ML-r2SCAN+rVV10 gives Ba2Sc2SeY2 (I4/mmm) (remark: without LO-TO splitting) a highest phonon wavenumber at q = 0 (without LO–TO splitting) of 228 cm^-1.
ML-HSEsol predicts that BaGeSbScSe6 (Pc) (remark: without LO-TO splitting) has a highest phonon wavenumber at q = 0 (without LO–TO splitting) of 302 cm^-1.
ML-DFT-r2SCAN predicts that AsMgP (P21/c) (remark: without LO-TO splitting) has a highest phonon wavenumber at q = 0 (without LO–TO splitting) of 410 cm^-1.
ML-r2SCAN+rVV10 gives BaCa2Sr (P-62m) (remark: without LO-TO splitting) a highest phonon wavenumber at q = 0 (without LO–TO splitting) of 147 cm^-1.
ML-DFT-r2SCAN predicts that C8H6O4S2W (P21/m) (remark: without LO-TO splitting) has a highest phonon wavenumber at q = 0 (without LO–TO splitting) of 3147 cm^-1.
ML-r2SCAN+rVV10 gives BaS3Si (P21/c) (remark: without LO-TO splitting) a highest phonon wavenumber at q = 0 (without LO–TO splitting) of 600 cm^-1.
ML-DFT-r2SCAN gives BaCdS4Zr (Imma) (remark: without LO-TO splitting) a highest phonon wavenumber at q = 0 (without LO–TO splitting) of 345 cm^-1.
ML-r2SCAN+rVV10 gives MgS5Sr4 (I4/mmm) (remark: without LO-TO splitting) a highest phonon wavenumber at q = 0 (without LO–TO splitting) of 297 cm^-1.
ML-DFT-r2SCAN predicts that CaGeP (Pm) (remark: without LO-TO splitting) has a highest phonon wavenumber at q = 0 (without LO–TO splitting) of 371 cm^-1.
ML-DFT-r2SCAN gives YZrAsO6 (P312) (remark: without LO-TO splitting) a highest phonon wavenumber at q = 0 (without LO–TO splitting) of 714 cm^-1.
ML-r2SCAN+rVV10 predicts that Te4V5 (C2/m) (remark: without LO-TO splitting) has a highest phonon wavenumber at q = 0 (without LO–TO splitting) of 270 cm^-1.
ML-DFT-r2SCAN predicts that Sr3Lu2O6 (I4/mmm) (remark: without LO-TO splitting) has a highest phonon wavenumber at q = 0 (without LO–TO splitting) of 636 cm^-1.